Values estimated by a neural network for materials that may not exist (not calculations):

## a-Si₂₂As₁₅Se₆₃
ML-r2SCAN+D3 results
remark: a learned potential made the glass
formation energy: -0.3 eV/atom

## Mg₂S₅ [Cc], interstitial manganese atom (Mnᵢ)
an ML model of the study of a defect (r2SCAN+rVV10, against HSE06's band edges) results
remark: further charges may be stable
defect's formation energy in mid-gap, under the growth that favours it: 2.3 eV